Surrogate-model predictions

crystal & method & remark & result \\
\hline
Ti$_3$AlN(100) [Pm$\bar{3}$m]/TiNiSn(110) [F$\bar{4}$3m] junction & ML-r2SCAN+rVV10 & this method failed a lab check: work of separation & interface separation energy 3 J/m2 \\
BN(100) [F$\bar{4}$3m]/HfS$_2$(0001) [P$\bar{3}$m1] junction & ML-r2SCAN+rVV10 & - & interface separation energy 0.4 J/m2 \\
LaSe(100) [Fm$\bar{3}$m]/Mo$_3$Ge(100) [Pm$\bar{3}$n] junction & ML-r2SCAN+rVV10 & - & interface separation energy 2.1 J/m2 \\
FeS$_2$(100) [Pa$\bar{3}$]/HfO$_2$(100) [P4$_2$/nmc] junction & ML-r2SCAN+rVV10 & - & interface separation energy 0.6 J/m2 \\
AuSn(10$\bar{1}$1) [P6$_3$/mmc]/SmRh(111) [Pm$\bar{3}$m] junction & ML-r2SCAN+rVV10 & - & interface separation energy 2.7 J/m2 \\
ScTaO$_4$(010) [P2/c]/BaCl$_2$(001) [Pnma] junction & ML-r2SCAN+rVV10 & - & interface separation energy 0.6 J/m2 \\
P41212 TeO2(101) on P2/c MgWO4(010) & ML-r2SCAN+rVV10 & - & interface separation energy 0.6 J/m2 \\
Nb$_4$AlC$_3$(0001) [P6$_3$/mmc]/ScRh$_3$(100) [Pm$\bar{3}$m] junction & ML-r2SCAN+rVV10 & - & interface separation energy 5.8 J/m2 \\
TiSi$_2$(021) [Cmcm]/Nb$_3$Pt(110) [Pm$\bar{3}$n] junction & ML-r2SCAN+rVV10 & - & interface separation energy 4.4 J/m2 \\
LaNi$_2$(100) [Fd$\bar{3}$m]/ZrSi$_2$(021) [Cmcm] junction & ML-r2SCAN+rVV10 & - & interface separation energy 3.1 J/m2 \\
R3m NiS(02-21) on P63/mmc Os(10-10) & ML-r2SCAN+rVV10 & - & interface separation energy 3.1 J/m2 \\
Pd$_{13}$Te$_3$(100) [Fd$\bar{3}$m]/YSe(100) [Fm$\bar{3}$m] junction & ML-r2SCAN+rVV10 & - & interface separation energy 2.4 J/m2 \\
Co(111) [Fm$\bar{3}$m]/BaTiF$_6$(10$\bar{1}$0) [R$\bar{3}$m] junction & ML-r2SCAN+rVV10 & this method failed a lab check: work of separation & interface separation energy 0.3 J/m2 \\
TiSi(001) [Pnma]/CaMoO$_4$(112) [I4$_1$/a] junction & ML-r2SCAN+rVV10 & this method failed a lab check: work of separation & interface separation energy 1.3 J/m2 \\
VC(110) (rock salt structure)–Ru(0001) interface & ML-r2SCAN+rVV10 & this method has passed no lab check, and failed one on pairs that react & work of interfacial separation per unit area 5.3 J/m2 \\
Pd(100) [Fm$\bar{3}$m]/NiSb$_2$(110) [Pnnm] junction & ML-r2SCAN+rVV10 & - & interface separation energy 3.6 J/m2 \\
TiTc(100) [Pm$\bar{3}$m]/ScSb(100) [Fm$\bar{3}$m] junction & ML-r2SCAN+rVV10 & - & interface separation energy 2.8 J/m2 \\
HfO$_2$(010) [Pbca]/Li$_3$P(0001) [P6$_3$/mmc] junction & ML-r2SCAN+rVV10 & - & interface separation energy 1 J/m2 \\
SnTe(110) [Fm$\bar{3}$m]/SiGe(110) [F$\bar{4}$3m] junction & ML-r2SCAN+rVV10 & - & interface separation energy 1 J/m2 \\
PdGa(100) [P2$_1$3]/TaAs$_2$(10$\bar{1}$) [C2/m] junction & ML-r2SCAN+rVV10 & - & interface separation energy 1.5 J/m2 \\
rhombohedral barium hexafluorostannate (01-12)/cubic sodium fluoride (100) & ML-r2SCAN+rVV10 & - & interface separation energy 0.3 J/m2 \\
CaAgAs(10$\bar{1}$0) [P$\bar{6}$2m]/CsICl$_2$(11$\bar{2}$0) [R$\bar{3}$m] junction & ML-r2SCAN+rVV10 & - & interface separation energy 1.4 J/m2 \\
P-3m1 Sc2C(0001) on Fd-3m SrPd2(100) & ML-r2SCAN+rVV10 & - & interface separation energy 2.8 J/m2 \\
In(101) on Sn-ended Zr2SnC(0001) (211 MAX structure) & ML-r2SCAN+rVV10 & this method has passed no lab check, and failed one on pairs that react & work of interfacial separation per unit area 1.4 J/m2 \\